According to ML-r²SCAN, HfRh (space group Pm-3m) has a largest phonon DOS gap of 0 cm^-1.
At the ML-r²SCAN level, In2Ir2Th (space group I4/mmm) shows an ε2 at 1.25 eV excluding the intraband (Drude) term of 20.0.
At the ML-r²SCAN level, Pd3Cu8MgLi (space group I4/mmm) shows a product of resistivity and electron mean free path along the least favourable axis of 12.6 ×10⁻¹⁶ Ω m².
At the ML-r²SCAN level, Cu3Ni9Ta4 (space group Pmm2) shows a reflectance trough wavelength of 579 nm.
According to ML-r²SCAN, Y3Bi5O12 (space group I-43m) has a maximum e31,f of 0.282 C/m².
At the ML-r²SCAN level, AuPt3Pd10Ba2 (space group Immm) shows a Q_LSP (−ε′/ε″) at 633 nm of 0.31.
At the ML-r2SCAN+rVV10 level, In3CaK2P3 (space group C2/c) shows a hole DOS effective mass of 1.22 m_0.
According to ML-r2SCAN shifted to the HSE06 gap, FeHoCs2Si4O10F4 (space group Imm2) (remark: 4f levels left out) has an estimated E_onset − Eg of 0.106 eV.
According to ML-r²SCAN, VYO4 (space group Cmcm) has an E_ZPE of 71.4 meV per atom.
At the ML-r²SCAN level, Sc2MgS4Cu (space group R-3m) shows a smallest principal Drude plasma energy ħω_p of 1.65 eV.
At the ML-r²SCAN level, TlF3 (space group Cmcm) (at 300 kelvin) shows a median mean free path Λ of thermal energy carriers of 5.8 nm.
According to ML-r²SCAN, SrCa6Pd10Pt (space group Cmmm) has a light transmittance τv of a 10 nm layer of 34.8 %.